Approximate values from a learned model for real and hypothetical materials:

At the ML-r2SCAN level, MgMn6Sn6 (P6/mmm, hexagonal) shows an Im(ε) at 633 nm of 22.3. At the ML-r2SCAN level, Lu4Th3Al3Ni2Ge15 (P-43n, cubic) shows an Im(ε) at 633 nm of 26.6. According to ML-r2SCAN, Ti13Al10Cu4Ag4Ir8 (I4/mmm, tetragonal) has an Im(ε) at 633 nm of 23.3. According to ML-r2SCAN, ZrNi2Ru (P4/mmm, tetragonal) has an Im(ε) at 633 nm of 33.2. According to ML-r2SCAN, ZrFeN2 (P2_1/m, monoclinic) has an Im(ε) at 633 nm of 9.7. According to ML-r2SCAN, Ir3Au7 (C2/m, monoclinic) has an Im(ε) at 633 nm of 23.6. At the ML-r2SCAN level, ScTi3Ga2 (I-43d, cubic) shows an Im(ε) at 633 nm of 22.1. According to ML-r2SCAN, Ru5Ag4Au (P4/mmm, tetragonal) has an Im(ε) at 633 nm of 26.6. At the ML-r2SCAN level, Ce2Ru2Tl (Cmmm, orthorhombic) shows an Im(ε) at 633 nm of 27.4. According to ML-r2SCAN, LuNi4Sn (F-43m, cubic) has an Im(ε) at 633 nm of 21.0. According to ML-r2SCAN, Ni7AlSb2Pb2 (I4/mmm, tetragonal) has an Im(ε) at 633 nm of 19.4. At the ML-r2SCAN level, BaCoZnMg2 (P4/mmm, tetragonal) shows an Im(ε) at 633 nm of 14.3. At the ML-r2SCAN level, BaZrSn2 (R-3m, rhombohedral) shows an Im(ε) at 633 nm of 13.8. At the ML-r2SCAN level, Ba2Mg16Si9Ir4Rh3 (P-62m, hexagonal) shows an Im(ε) at 633 nm of 16.7. According to ML-r2SCAN, Mg4Rh5Ge (P4/mmm, tetragonal) has an Im(ε) at 633 nm of 15.1. According to ML-r2SCAN, SrMg3Zr2Co2Au4 (I4/mmm, tetragonal) has an Im(ε) at 633 nm of 20.5. According to ML-r2SCAN, CuLa4Au5 (P4/mmm, tetragonal) has an Im(ε) at 633 nm of 13.3. At the ML-r2SCAN level, Ag2Au3Sb (Cmmm, orthorhombic) shows an Im(ε) at 633 nm of 18.1. According to ML-r²SCAN+rVV10, Ba2SbK (Cm) has an Im(ε) at 633 nm of 5.3. According to ML-r2SCAN, Ca5Al4Ga2Ni6Sn5 (Pm, monoclinic) has an Im(ε) at 633 nm of 15.7. According to ML-r2SCAN, EuCu2Ga2 (P4/nmm) has an Im(ε) at 633 nm of 13.7. According to ML-r2SCAN, YZnPd2 (I4/mmm, tetragonal) has an Im(ε) at 633 nm of 12.5. According to ML-r2SCAN, Ba2P16Pd7Au3 (R-3, rhombohedral) has an Im(ε) at 633 nm of 14.6. According to ML-r2SCAN, Nb2AuBa (I4/mmm) has an Im(ε) at 633 nm of 17.0. At the ML-r2SCAN level, Th2Cu (P6_3/mmc, hexagonal) shows an Im(ε) at 633 nm of 28.1. At the ML-r2SCAN level, Mg2MnVN4 (P2/m) shows an Im(ε) at 633 nm of 4.8. At the ML-r2SCAN level, ScHf2Al2 (P4/mbm, tetragonal) shows an Im(ε) at 633 nm of 12.3. At the ML-r2SCAN level, Tb4PtAl12 (Im-3m, cubic) shows an Im(ε) at 633 nm of 26.0. At the ML-r²SCAN+rVV10 level, Ba7Li8Bi10Sb (P4/mbm, tetragonal) shows an Im(ε) at 633 nm of 5.2. At the ML-r2SCAN level, Sc2Pd2Co3 (R3m, rhombohedral) shows an Im(ε) at 633 nm of 21.7. According to ML-r2SCAN, MnAuAl (P6_3/mmc, hexagonal) has an Im(ε) at 633 nm of 21.9. According to ML-r2SCAN, Rh2VSn (I4/mmm) has an Im(ε) at 633 nm of 25.8.